A fitted model's guesses (not calculations)

ML-hybrid DFT (HSE06) run on In7BAs8 [F-43m, #216], Sn substitutional on In (remark: further charges may be stable) finished: transition level above valence band (0/-1) = 0.90 eV
ML-HSE06 with spin–orbit coupling run on Zn0.1875Cd0.8125Se/Hg0.4375Mg0.5625Se on InP(001) (remark: this method failed a lab check) finished: hole barrier from the first layer into the second = 0.11 eV
an ML model of a learned potential run on amorphous Si57Sc43 oxynitride with 40% N finished: density = 3.19 g/cm³
ML-r2SCAN+rVV10 run on ordered RbYSe1.5S0.5 [C2/m, #12] finished: electron effective mass = 0.55 electron masses